crystal, symmetry, functional, result
Sc4CeSe5 (scandium cerium selenide), I4/m, ML-r²SCAN+rVV10, ħω_p 4.4 eV
V2WRe, Fm-3m, ML-DFT (r2SCAN), ħω_p 6.8 eV
V9Pt3C2N, Cmcm, ML-DFT (r2SCAN), r2SCAN plasma frequency 2.3 eV
MgZrGa6 intermetallic, P4/mmm, ML-DFT (r2SCAN), ħω_p 6.4 eV
AuVTe2, P21/c, ML-r²SCAN+rVV10, ħω_p 0.9 eV
La3IrAl3Hf2, P-421m, ML-DFT (r2SCAN), ħω_p 2.2 eV
Zr4Al3 intermetallic, P6/mmm, ML-DFT (r2SCAN), ħω_p 3.9 eV
Mg8Pd2Pt intermetallic, C2/m, ML-DFT (r2SCAN), ħω_p 5.9 eV
Ti5InC4, R-3m, ML-DFT (r2SCAN), ħω_p 3.0 eV
Pt4Pb3Si (platinum lead silicide), Pm, ML-DFT (r2SCAN), ħω_p 4.6 eV
Ag5SF5, I-4m2, ML-DFT (r2SCAN), ħω_p 1.8 eV
Fe3Cr3Ga2, Pmmm, ML-DFT (r2SCAN), ħω_p 2.8 eV
SrMg4In15 intermetallic, P4/mmm, ML-DFT (r2SCAN), ħω_p 6.7 eV
Ca2CoFe4Ge3 (calcium cobalt iron germanide), P-4m2, ML-DFT (r2SCAN), ħω_p 2.2 eV
MgY2CrAl3Si2, P6_3/mmc, ML-DFT (r2SCAN), ħω_p 2.3 eV
Ta3WCo8BeAg3, Pm-3m, "ML-r²SCAN, from the Fermi surface", average plasma frequency 2.5 eV